ML estimates for known or invented materials.

Q: What does ML-r2SCAN+rVV10 give for the (100) face of ZrNaRbTe3 in C2/c?
A: The ionization potential is 3.55 eV.

Task: estimate the ML-r2SCAN+rVV10 result for the (010) face of SnS in Cmcm.
Answer: ionization potential 4.54 eV

Q: What does ML-r²SCAN give for the (102) face of Nd2SrO4 in Cmcm (remark: 4f levels left out)?
A: The ionization potential is 4.39 eV.

Q: What does ML-r2SCAN+rVV10 give for the (110) face of ABW-type LiZnPO4·H2O?
A: The ionization potential is 6.70 eV.

Q: What does ML-r²SCAN give for the (01-18) face of AlIr2ReY4CaH24 in R3m?
A: The ionization potential is 4.45 eV.

Task: estimate the ML-r2SCAN+U+rVV10 result for the (210) face of Cr2VTl2MnF14 in P21/m.
Answer: ionization potential 6.32 eV

Task: estimate the ML-r2SCAN+rVV10 result for the (111) face of Ga2BaTe4 in P4/nbm.
Answer: ionization potential 5.24 eV

Task: estimate the ML-r2SCAN+rVV10 result for the (100) face of SbCl3F2 in I-4.
Answer: ionization potential 8.68 eV